README: all listed values are machine-learned estimates of what the stated method would give and should not be cited as calculations or measurements. Some random noise has been added.

Going by estimated DFT (r2SCAN), the work of separation (relaxed separated slabs minus the joined interface, per unit area, with the impurity on its preferred side) for Mo(110) on La2SiO5(100) with a sheet density of 7.6e14 B atoms per cm² trapped beneath the film (remark: not checked against measurements) should be 0.86 J m-2.
Within the estimated DFT (r2SCAN) approximation, the work of separation (relaxed, with the impurity staying on whichever surface gives the lower energy) for the interface between Rh(111) and CaCO3(10-14) containing 5.0 atoms/nm² of Mg (remark: not checked against measurements) takes the value 0.6 J m-2.
Note that the estimated r2SCAN+rVV10 separation energy per unit area (after relaxation, impurity kept on the side that minimizes the energy) for an interface holding F impurities at 6.7e14 cm⁻² between Co(0001) and La2SiO5(100) (remark: this method failed a lab check: a work of adhesion's change between two substrates) is 1.06 J m-2.
The work of separation after relaxation for an interface holding an amount of Cl equivalent to 0.58 ML between Fe(110) and O-terminated PdCoO2(0001) (remark: this method has passed no lab check, and failed one on pairs that react), according to estimated r2SCAN+rVV10, is about 0.5 J m-2.
Q: What is the estimated r2SCAN+rVV10 relaxed work of separation for Ba(110) bonded to B-terminated VB2(0001) with N at an areal density of 8.0 nm^-2 in between (remark: this method has passed no lab check, and failed one on pairs that react)? A: about 1.7 J m-2.
The estimated DFT (r2SCAN) result for the work of adhesion (energy per area to part the interface into relaxed surfaces, leaving the impurity where the energy is lower) of Cu(111) on TiN(110) with 9.5e14 C atoms per square centimetre between them (remark: not checked against measurements) is 2.0 J m-2.
Our estimated DFT (r2SCAN) estimate of the relaxed work of separation for the TiN(001)/Zr-terminated ZrB2(0001) junction incorporating 12.5 atoms of Mg per square nanometre (remark: not checked against measurements) is about 1.0 J m-2.
For an interface holding P at a dose of 8.1e14 cm^-2 between Ni(111) and baddeleyite-type ZrO2(111) (remark: this method failed a lab check: a work of adhesion's change between two substrates), the relaxed separation work expected from estimated r2SCAN+rVV10 is about 0.4 J m-2.
Here the film-substrate work of separation (including relaxation, with the impurity remaining on the surface where it is more stable) for the interface between Os(0001) and β-gallia-type Ga2O3(100) containing Cl impurities at 5.7e14 cm⁻² (remark: this method failed a lab check: a work of adhesion's change between two substrates) is given by estimated r2SCAN+rVV10 as 0.6 J m-2.
The table lists the estimated DFT (r2SCAN) relaxed interfacial work of separation for Ta-terminated TaB2(0001) covered first with Zr at a coverage of 0.62 ML and then with Pb(001) (remark: not checked against measurements) as 2.35 J m-2.
